Properties predicted by machine learning (not calculations):

At the ML-r2SCAN meta-GGA level, a (11-22)-oriented surface of Pt4Sb in Imma shows a surface energy of 1.19 J/m².
According to ML-HSE06 + spin-orbit coupling, the Si0.78125Ge0.21875–Si0.34375Ge0.65625 heterointerface, coherently strained to (001)-oriented Si0.25Ge0.75 (remark: this method failed a lab check) has an electron barrier from the first layer into the second of 0.43 eV.
At the ML-HSE06 hybrid DFT level, Sr6PN2Cl3 in C2/m shows a predicted band gap of 2.50 eV.
At the ML-r2SCAN on a learned potential's paths level, Mg vacancy (v_Mg) diffusion in magnesium orthostannate (Mg2SnO4) in P-4m2 (ion charge: 3, path: the easiest) shows a migration barrier of 0.96 eV.
At the ML-HSE06 hybrid DFT level, CrRh3Sb2(AsO4)6 in P1 shows a predicted band gap of 2.60 eV.
At the ML-r2SCAN meta-GGA level, a neutral Ca vacancy in SrCaSn in P-62m (Ca-rich) shows a formation energy of 2.16 eV.
According to ML-r2SCAN meta-GGA, a (010)-oriented surface of ZrTaFe8Si2 in P-1 has an adsorption energy of N by r2SCAN of -1.88 eV.
At the ML-r2SCAN meta-GGA level, amorphous Rh60Al40 oxide (remark: a learned potential made the glass) shows a predicted gap with tail states of 2.73 eV.